# A fitted model's guesses for known or invented materials

1. SrBi$_{2}$PdO$_{6}$ (space group R3): ML-DFT-r2SCAN (remark: without LO-TO splitting) highest zone-center phonon frequency 588 cm⁻¹
2. Ta2V3Ru (space group R-3m): ML-DFT-r2SCAN (remark: without LO-TO splitting) highest zone-center phonon frequency 385 cm⁻¹
3. Ca$_{3}$Y$_{8}$Zn$_{8}$Ga$_{6}$Pt$_{4}$ (space group I4/mmm): ML-DFT-r2SCAN (remark: without LO-TO splitting) highest zone-center phonon frequency 238 cm⁻¹
4. SrSc$_{4}$SnS$_{8}$ (space group R3m): ML-r²SCAN+rVV10 (remark: without LO-TO splitting) highest zone-center phonon frequency 357 cm⁻¹
5. K$_{3}$VO$_{2}$(SO$_{4}$)$_{2}$ (space group P2$_{1}$): ML-DFT-r2SCAN (remark: without LO-TO splitting) highest zone-center phonon frequency 1257 cm⁻¹
6. K2Ni2Si2O7 (space group P63/mcm): ML-DFT-r2SCAN (remark: without LO-TO splitting) highest zone-center phonon frequency 1020 cm⁻¹
7. SrCuF4 (space group C2/m): ML-DFT-r2SCAN (remark: without LO-TO splitting) highest zone-center phonon frequency 507 cm⁻¹
8. K3Sc(PO4)2 (space group P-3): ML-DFT-r2SCAN (remark: without LO-TO splitting) highest zone-center phonon frequency 1150 cm⁻¹